Estimated by a model fitted to DFT

Cmcm CaAg(010) on Pnma SrCaSi(001) by surrogate r2SCAN+rVV10 (remark: this method failed a lab check: work of separation) → interface separation energy 0.97 J/m^2
tetragonal MnGa(001) on top of cubic BaTe(100) by surrogate r2SCAN+rVV10 (remark: this method failed a lab check: work of separation) → interface separation energy 0.89 J/m^2
Fm-3m KF(100) on Cc Ga2Se3(010) by surrogate r2SCAN+rVV10 → interface separation energy 0.41 J/m^2
tetragonal FePt(100) on top of orthorhombic Co<sub>2</sub>Si(001) by surrogate r2SCAN+rVV10 → interface separation energy 5.2 J/m^2